Machine-learning estimates, not calculations

{"formula": "Rh(111) [Fm3̄m]/Cu₂CdGeTe₄(103) [I4̄2m]", "xc": "ML-r²SCAN+rVV10", "remark": "this method failed a lab check: work of separation", "ideal work of separation [J m⁻²]": 2.32}
{"formula": "TiSi₂(111) [Fddd]/HfGe₂(010) [Cmcm]", "xc": "ML-r²SCAN+rVV10", "ideal work of separation [J m⁻²]": 2.55}
{"formula": "RuSe₂(100) [Pa3̄]/SnO(001) [P4/nmm]", "xc": "ML-r²SCAN+rVV10", "ideal work of separation [J m⁻²]": 0.55}
{"formula": "R32 Ni3Se2(10-11) on Fmmm Rb2P3(001)", "xc": "ML-r²SCAN+rVV10", "remark": "this method failed a lab check: work of separation", "ideal work of separation [J m⁻²]": 0.38}
{"formula": "ZnO(0001)A [P6₃mc]/Al₅C₃N(0001) [P6₃/mmc]", "xc": "ML-r²SCAN+rVV10", "ideal work of separation [J m⁻²]": 2.68}
{"formula": "YSb(100) [Fm3̄m]/YGe(001) [Cmcm]", "xc": "ML-r²SCAN+rVV10", "ideal work of separation [J m⁻²]": 1.07}
{"formula": "LaMg₂(110) [Fd3̄m]/Tb(0001) [P6₃/mmc]", "xc": "ML-r²SCAN+rVV10", "ideal work of separation [J m⁻²]": 2.09}
{"formula": "Ir(111)/CoSi₂(110) interface", "xc": "ML-r²SCAN+rVV10", "remark": "this method has passed no lab check, and failed one on pairs that react", "ideal work of separation [J m⁻²]": 4.49}
{"formula": "CuSe₂(010) [Pnnm]/Sc₄C₃(110) [I4̄3d]", "xc": "ML-r²SCAN+rVV10", "remark": "this method failed a lab check: work of separation", "ideal work of separation [J m⁻²]": 3.7}
{"formula": "SnS₂(0001) [P3̄m1]/SiC(110) [F4̄3m]", "xc": "ML-r²SCAN+rVV10", "ideal work of separation [J m⁻²]": 0.85}
{"formula": "TiGe₂(001) [Fddd]/Cu₃Al(100) [Pmmn]", "xc": "ML-r²SCAN+rVV10", "ideal work of separation [J m⁻²]": 2.67}
{"formula": "TaNi₂(112) [I4/mmm]/RbTbSe₂(101̄4) [R3̄m]", "xc": "ML-r²SCAN+rVV10", "remark": "this method failed a lab check: work of separation", "ideal work of separation [J m⁻²]": 1.83}
{"formula": "TaBO₄(110) [I4₁/amd]/InPS₄(100) [I4̄]", "xc": "ML-r²SCAN+rVV10", "ideal work of separation [J m⁻²]": 0.83}
{"formula": "Sb₂Te(0001) [P3̄m1]/Cs₂O(0001) [R3̄m]", "xc": "ML-r²SCAN+rVV10", "remark": "this method failed a lab check: work of separation", "ideal work of separation [J m⁻²]": 0.39}
{"formula": "HfB₂(0001) [P6/mmm]/ZnGeN₂(010) [Pna2₁]", "xc": "ML-r²SCAN+rVV10", "remark": "this method failed a lab check: work of separation", "ideal work of separation [J m⁻²]": 3.9}
{"formula": "Co₂Si(100) [Pnma]/CsCuO(100) [Cmcm]", "xc": "ML-r²SCAN+rVV10", "remark": "this method failed a lab check: work of separation", "ideal work of separation [J m⁻²]": 1.2}
{"formula": "Cmce Ga(111) on Im-3m W(110)", "xc": "ML-r²SCAN+rVV10", "ideal work of separation [J m⁻²]": 3.57}
{"formula": "P63/mmc Ta2AlC(0001) on R-3c Al2O3(0001)", "xc": "ML-r²SCAN+rVV10", "remark": "this method failed a lab check: work of separation", "ideal work of separation [J m⁻²]": 1.49}
{"formula": "Ni(111) [Fm3̄m]/Ir(100) [Fm3̄m]", "xc": "ML-r²SCAN+rVV10", "ideal work of separation [J m⁻²]": 5.21}
{"formula": "CaIn₂P₂(0001) [P6₃/mmc]/Ag₂BaSnS₄(010) [I222]", "xc": "ML-r²SCAN+rVV10", "ideal work of separation [J m⁻²]": 1.21}
{"formula": "Nb₄N₅(001) [I4/m]/Ag₂SiS₃(001) [P2₁/c]", "xc": "ML-r²SCAN+rVV10", "remark": "this method failed a lab check: work of separation", "ideal work of separation [J m⁻²]": 0.91}
{"formula": "Ti₈Se₃(001) [C2/m]/NaCl(110) [Fm3̄m]", "xc": "ML-r²SCAN+rVV10", "remark": "this method failed a lab check: work of separation", "ideal work of separation [J m⁻²]": 0.71}
{"formula": "TiN(001)/Al₂SiO₅(001) interface", "xc": "ML-r²SCAN+rVV10", "remark": "this method failed a lab check: a work of adhesion's change between two substrates", "ideal work of separation [J m⁻²]": 0.91}
{"formula": "InF₃(0001) [R3̄c]/Ba₃As₂O₈(0001) [R3̄m]", "xc": "ML-r²SCAN+rVV10", "ideal work of separation [J m⁻²]": 0.51}
{"formula": "Co(101̄0) [P6₃/mmc]/HfZrO₄(001) [P1̄] [baddeleyite (001)]", "xc": "ML-r²SCAN+rVV10", "remark": "this method failed a lab check: work of separation", "ideal work of separation [J m⁻²]": 1.56}
{"formula": "LaH₂(110) [Fm3̄m]/Co₂Al₉(101) [P2₁/c]", "xc": "ML-r²SCAN+rVV10", "ideal work of separation [J m⁻²]": 1.82}
{"formula": "C(0001) [P6₃/mmc]/PbS(111) [Fm3̄m]", "xc": "ML-r²SCAN+rVV10", "remark": "this method failed a lab check: work of separation", "ideal work of separation [J m⁻²]": 0.28}
{"formula": "Mo₃Ge(100) [Pm3̄n]/W(100) [Im3̄m]", "xc": "ML-r²SCAN+rVV10", "ideal work of separation [J m⁻²]": 5.52}
{"formula": "Cr₂AlC(0001) [P6₃/mmc]/Pt(100) [Fm3̄m]", "xc": "ML-r²SCAN+rVV10", "ideal work of separation [J m⁻²]": 5.94}
{"formula": "TiAl(110) [P4/mmm]/SrNb₂O₆(011) [P2₁/c]", "xc": "ML-r²SCAN+rVV10", "remark": "this method failed a lab check: work of separation", "ideal work of separation [J m⁻²]": 0.97}
{"formula": "SrO(100) [Fm3̄m]/Cu₂ZnGeSe₄(001) [I4̄2m]", "xc": "ML-r²SCAN+rVV10", "ideal work of separation [J m⁻²]": 0.73}
{"formula": "ScSb(100) [Fm3̄m]/Ti₃B₄(001) [Immm]", "xc": "ML-r²SCAN+rVV10", "ideal work of separation [J m⁻²]": 1.85}